Learned estimates of DFT results for materials that may not exist (not calculations)

When Pm-3n Nb3Sn(111) on P21/m Zn3Mo2O9(10-2) is calculated with ML-r2SCAN+rVV10 (remark: this method failed a lab check), the work of separation is 2.62 J/m².

We ran ML-r2SCAN+rVV10 on the Cu(111)/SrF2(110) interface (remark: this method failed a lab check) and found that its work of separation is 0.47 J/m².

We ran ML-r2SCAN+rVV10 on the BaO(100)/YTaO4(001) interface (remark: this method failed a lab check) and found that its work of separation is 1.00 J/m².

We ran ML-r2SCAN+rVV10 on R-3m PtCoO2(0001) on P-6m2 WN(10-10) (remark: this method failed a lab check) and found that its work of separation is 4.71 J/m².

We ran ML-r2SCAN+rVV10 on the Ga3PO7(11-20)/LaSb5O12(10-14) interface (remark: this method failed a lab check) and found that its work of separation is 1.74 J/m².

We ran ML-r2SCAN+rVV10 on the Co2Si(101)/Nb3Sn(100) interface (remark: this method failed a lab check) and found that its work of separation is 4.67 J/m².

We ran ML-r2SCAN+rVV10 on the Al(110)/TaS2(0001) interface, fit 2 (remark: this method failed a lab check) and found that its work of separation is 1.22 J/m².

We ran ML-r2SCAN+rVV10 on the Ta3N5(110)/cubic CdSe(100) interface (remark: this method failed a lab check) and found that its work of separation is 0.80 J/m².

When P6/mmm ZrB2(11-20) on R-3m TlSbTe2(0001) is calculated with ML-r2SCAN+rVV10 (remark: this method failed a lab check), the work of separation is 1.38 J/m².

When the Ga2AsP(100) [zincblende (110)]/CaHI(001) interface is calculated with ML-r2SCAN+rVV10 (remark: this method failed a lab check), the work of separation is 0.20 J/m².

When P63/mmc Tl(10-10) on I4/mmm Bi2O2Te(103) is calculated with ML-r2SCAN+rVV10 (remark: this method failed a lab check), the work of separation is 0.69 J/m².

We ran ML-r2SCAN+rVV10 on the Cu3Sn(100)/TiC(100) interface (remark: this method failed a lab check) and found that its work of separation is 1.91 J/m².

We ran ML-r2SCAN+rVV10 on the Ta2C(01-11)/ZnSnAs2(110) interface, fit 3 (remark: this method failed a lab check) and found that its work of separation is 2.00 J/m².

We ran ML-r2SCAN+rVV10 on the FeNi3(111)/Hf(0001) interface (remark: this method failed a lab check) and found that its work of separation is 4.80 J/m².

When the WC(10-10)/ZnIn2Se4(100) interface is calculated with ML-r2SCAN+rVV10 (remark: this method failed a lab check), the work of separation is 0.80 J/m².

We ran ML-r2SCAN+rVV10 on the TiN(100)/CsO(011) interface, fit 2 (remark: this method failed a lab check) and found that its work of separation is 0.26 J/m².

When the trigonal SiO2(01-11)/InGaZnO4(11-20) interface is calculated with ML-r2SCAN+rVV10 (remark: this method failed a lab check), the work of separation is 1.71 J/m².

We ran ML-r2SCAN+rVV10 on the ScSi(010)/LaYO3(110) interface (remark: this method failed a lab check) and found that its work of separation is 1.44 J/m².

We ran ML-r2SCAN+rVV10 on Fm-3m LaBi(100) on Fd-3m Si(100) (remark: this method failed a lab check) and found that its work of separation is 1.32 J/m².

When the Mg(0001)/cubic C(111) interface is calculated with ML-r2SCAN+rVV10 (remark: this method failed a lab check), the work of separation is 4.34 J/m².

We ran ML-r2SCAN+rVV10 on R-3m PtCoO2(01-12) on I4/mmm Na2HgO2(110) (remark: this method failed a lab check) and found that its work of separation is 0.99 J/m².

When the BaMoO3(100)/MgTiO3(01-12) interface is calculated with ML-r2SCAN+rVV10 (remark: this method failed a lab check), the work of separation is 2.50 J/m².

We ran ML-r2SCAN+rVV10 on the CoSi(100)/LaInO3(001) interface, fit 2 (remark: this method failed a lab check) and found that its work of separation is 1.92 J/m².

When the Dy2O3(110)/Zn2SnO4(001) [spinel (100)] interface is calculated with ML-r2SCAN+rVV10 (remark: this method failed a lab check), the work of separation is 2.15 J/m².